Machine-learning estimates, not calculations

| Compound | Functional | Remark | Work of separation [J/m²] |
|---|---|---|---|
| orthorhombic Ni3B(010) on top of hexagonal BN(0001) | ML-r2SCAN+rVV10 | this method failed a lab check: work of separation | 1.3 |
| Fm-3m Co(100) on I41/amd LuPO4(110) | ML-r2SCAN+rVV10 | this method failed a lab check: work of separation | 0.8 |
| TaB(101) covered by Pd(111) | ML-r2SCAN+rVV10 | this method has passed no lab check, and failed one on pairs that react | 4.6 |
| orthorhombic TiSi(001) on top of tetragonal CuInS2(101) | ML-r2SCAN+rVV10 | this method failed a lab check: work of separation | 1.5 |
| cubic MgAg(110) on top of cubic TiNiSn(110) | ML-r2SCAN+rVV10 | this method failed a lab check: work of separation | 2.4 |
| hexagonal Sm(0001) on top of rhombohedral Ti8C5(01-12) | ML-r2SCAN+rVV10 | - | 2.6 |
| face-centered cubic Al(110) on top of t-ZrO2(001) | ML-r2SCAN+rVV10 | this method failed a lab check: work of separation | 1.1 |
| rhombohedral Bi(0001) on top of cubic LaTe(100) | ML-r2SCAN+rVV10 | - | 0.7 |
| orthorhombic YGe(010) on top of cubic K2Se(110) | ML-r2SCAN+rVV10 | this method failed a lab check: work of separation | 0.6 |
| body-centered cubic Na(110) on top of trigonal Ge2As2Te5(0001) | ML-r2SCAN+rVV10 | this method failed a lab check: work of separation | 1.3 |
| hexagonal Co(10-10) on top of hexagonal LaCu2(10-11) | ML-r2SCAN+rVV10 | - | 3.3 |
| monoclinic Pt3Si(11-1) on top of t-HfO2(101) | ML-r2SCAN+rVV10 | this method failed a lab check: work of separation | 1.1 |